Surrogate-model predictions

Q: What does ML-HSE06 give for Re at an Al site paired with Y substituting for Al in w-AlN?
A: The neutral complex dissociation energy is 0.28 eV.

Q: What does ML-predicted HSE06 give for Sr on Si's site next to Ta on Si's site in orthorhombic Si2N2O?
A: The energy gain upon Sr_Si(-2) + Ta_Si(0) → Sr_Si–Ta_Si(-2) is 0.55 eV.

Task: estimate the ML-estimated HSE06 result for the Li_Hf-P_O complex in monoclinic HfO2 (space group P21/c).
Answer: equilibrium binding energy at mid-gap 2.41 eV

Task: estimate the ML-HSE06 result for the Li_i defect as a nearest neighbour of substitutional F on the O site in θ-Al2O3.
Answer: fixed-charge binding energy (q = 0) 1.44 eV